Machine-learning estimates, not calculations

cubic TiRu(100) on top of cubic CuAu3(111) / ML-estimated r2SCAN+rVV10 / ideal work of separation (W_sep) 3.72 J/m²
cubic HfIr3(111) on top of trigonal MgO2H2(0001) / ML-estimated r2SCAN+rVV10 (remark: this method failed a lab check: work of separation) / ideal work of separation (W_sep) 0.86 J/m²
Zn(0001)/thortveitite-type Y2Si2O7(110) / ML-estimated r2SCAN+rVV10 (remark: this method failed a lab check: a work of adhesion's change between two substrates) / separation work 0.67 J/m²
cubic PrPt2(110) on top of cubic Si(110) / ML-estimated r2SCAN+rVV10 (remark: this method failed a lab check: work of separation) / ideal work of separation (W_sep) 3.2 J/m²
Pm-3n Nb3Pt(100) on P63/mmc TiSe(10-10) / ML-estimated r2SCAN+rVV10 / ideal work of separation (W_sep) 2.8 J/m²
tetragonal Nb5Si3(101) on top of orthorhombic InGaN2(010) [wurtzite (10-10)] / ML-estimated r2SCAN+rVV10 (remark: this method failed a lab check: work of separation) / ideal work of separation (W_sep) 3.1 J/m²
P6/mmm YSi2(11-20) on Pm-3m Ca3PN(100) / ML-estimated r2SCAN+rVV10 (remark: this method failed a lab check: work of separation) / ideal work of separation (W_sep) 1.35 J/m²
orthorhombic W2C(101) on top of hexagonal Zr3Al3C5(0001) / ML-estimated r2SCAN+rVV10 / ideal work of separation (W_sep) 3.51 J/m²
orthorhombic Cs2S(100) on top of trigonal PbSb2O6(10-12) / ML-estimated r2SCAN+rVV10 / ideal work of separation (W_sep) 1.08 J/m²
orthorhombic BaCeO3(001) on top of cubic YNiSb(110) / ML-estimated r2SCAN+rVV10 / ideal work of separation (W_sep) 2.03 J/m²
Cr(110)/lithium niobate-type LiTaO3(11−20) / ML-estimated r2SCAN+rVV10 (remark: this method failed a lab check: a work of adhesion's change between two substrates) / separation work 2.08 J/m²
cubic ScPt3(100) on top of rhombohedral Ca2AsI(10-14) / ML-estimated r2SCAN+rVV10 (remark: this method failed a lab check: work of separation) / ideal work of separation (W_sep) 1.87 J/m²